Predictions of a model fitted to DFT for real and hypothetical materials (not first-principles results)

[ML-DFT-HSE06] AlH3SiCO3 in R-3, (11-23) facet, from the bulk band edges: ionization energy = 7.89 eV
[ML-r2SCAN+rVV10] Sn8Po(CN)(SCN)7F8 in Cm: shear modulus μ = 7.7 GPa
[ML-r2SCAN+rVV10] TaIr3 (110) on a Na2HgO2 (110) substrate (remark: this method failed a lab check): W_sep = 2.72 J/m²
[ML-HSE06 + spin-orbit coupling] In0.3125Ga0.6875As/GaAs heterojunction, strained to Si0.375Ge0.625 (001) (remark: this method failed a lab check): CBO (second layer − the first layer) = 0.30 eV
[ML-DFT-HSE06] Rb3K3Ra4Ta2O12 in C2/m: estimated energy gap = 3.81 eV
[ML-r2SCAN+rVV10] La3AgIn2 in P4/mmm, (203) surface: surface energy = 1.03 J/m²
[ML-r2SCAN+rVV10] Mn9Bi2Te6 in Cmc21, neutral Te vacancy, Te-rich: defect formation energy = 2.85 eV
[ML-r2SCAN on a learned potential's paths] VZn2 in P63/mmc, Zn migration by the vacancy mechanism, path: the easiest: E_mig = 0.42 eV
[ML-DFT-r2SCAN] Ta2In17 in R-3m, (10-14) facet: F adsorption energy (r2SCAN) = -1.54 eV
[ML-DFT-r2SCAN] Mg4Ge3Ag in R-3m: bulk elastic modulus = 61 GPa
[ML-DFT-HSE06] W3Se5S in Cmc21: estimated energy gap = 1.46 eV
[ML-r2SCAN+rVV10 with HSE06 band edges] Bi2S6O21 in P-1, Cl on O's site (remark: further charges may be stable): ε(+/0) − E_v = 3.05 eV
[ML-DFT-r2SCAN] Pd6Te in R-3m, neutral vacant tellurium site, tellurium chemical potential at its upper limit: defect formation energy = 2.74 eV
[ML-r2SCAN+U] Na9Tl3Fe7B4O25 in C2/m: bulk elastic modulus = 106 GPa
[ML-DFT-r2SCAN] Ca4In3Si4NiRh5 in P3m1: formation enthalpy = -0.71 eV atom⁻¹
[ML-DFT-r2SCAN] Nb2Al8Sn3Se6O30 in R-3m: ε_∞ (r2SCAN) = 3.90
[ML-DFT-HSE06] amorphous Ge69Y31 oxide (remark: a learned potential made the glass): estimated bandgap energy with band tails included = 4.77 eV
[ML-r2SCAN+rVV10] bilayer CaI2 (remark: this method failed a lab check): work of separation W_sep = 0.163 J/m²
[ML-r2SCAN+rVV10] RbKAgBr3 in P21/m: effective mass of a hole (m*_h) = 3.9 mₑ
[ML-r2SCAN+U] V3Nb5O16 in C2/c: shear modulus μ = 75 GPa
[ML-DFT-HSE06] Zr2Te4O11Br2 in P-1: estimated energy gap = 3.87 eV
[ML-DFT-r2SCAN] Tb3ReB7 in Cmcm, (151) facet: workfunction = 3.43 eV
[ML-DFT-r2SCAN] ScIr2Ni in Fm-3m: estimated energy gap = 0.00 eV
[ML-DFT-PBEsol] Sc5HfN6 in C2/m: bulk elastic modulus = 227 GPa
[ML-r2SCAN+rVV10] a-In-Ge-Ti-W-O (cation ratio In:Ge:Ti:W = 36:35:15:14) (remark: a learned potential made the glass): volumetric mass density = 5.52 g/cm^3
[ML-r2SCAN with HSE06 band edges] CuScOS in I212121, scandium-on-copper antisite, growth conditions most conducive to defect formation (remark: further charges may be stable): defect formation energy at mid-gap = 4.00 eV
[ML-r2SCAN+rVV10] a-(La0.53Al0.47)2O3 (remark: a learned potential made the glass): volumetric mass density = 5.05 g/cm^3
[ML-DFT-r2SCAN] NaSr3Sc2InAs2O5 in I-4m2, (116) surface: ionization energy = 3.18 eV
[ML-DFT-r2SCAN] Zr3Ga/a-HfO2 (remark: a learned potential made the glass; this method failed a lab check): effective work function (EWF) = 3.51 eV
[ML-r2SCAN with HSE06 band edges] TiRu/α-Ga2O3 (0001) interface (remark: this method failed a lab check): barrier height Φ_Bn = 0.24 eV
[ML-r2SCAN+rVV10] InGaO3 (0001) on a Nb3Ge (111) substrate (remark: this method failed a lab check): W_sep = 3.27 J/m²
[ML-DFT-r2SCAN] tungsten diselenide in P63/mmc, tungsten-site niobium (remark: further charges may be stable): ε(0/-) − E_v = 0.11 eV